Surrogate-model predictions for real and hypothetical materials:

Formula, Symmetry, Functional, IR intensity of the most intense mode [km/mol]
Li3MnAl3O7, R-3m, ML-r2SCAN and PBEsol+U, 3376
VMnKCl₆, No. 149, ML-r2SCAN+U+rVV10 and HSE06, 637
Ca₂NaIO₆, No. 225, ML-r2SCAN, 1849
Bi₂Fe₃O₄Br₄, No. 64, ML-r2SCAN+U+rVV10 and HSE06, 1904
scandium carbodiimide (Sc₂(CN₂)₃), No. 167, ML-r2SCAN, 12448
SnSrS₃, No. 221, ML-r2SCAN, 1599
Hf₂Tb₂O₇, No. 227, ML-r2SCAN, 5693
FeAl₃Lu₃YO₁₂, No. 6, ML-r2SCAN+U and PBEsol+U, 2069
PbBaS₂, No. 166, ML-r2SCAN+rVV10 and r2SCAN, 1253
KBiMgSe3, P21/m, ML-r2SCAN+rVV10 and r2SCAN, 364
RbN, No. 14, ML-r2SCAN+rVV10 and r2SCAN, 254
BaAs2N4, Cc, ML-r2SCAN, 1186
COPb, Pmmn, ML-r2SCAN+U+rVV10 and HSE06, 1937
magnesium silicon nitride (MgSiN₂), No. 122, ML-r2SCAN, 1411
Sr₅As₃O₁₂Cl apatite, -, ML-r2SCAN, 2736
Mg₃CaGeN₄, No. 8, ML-r2SCAN, 1173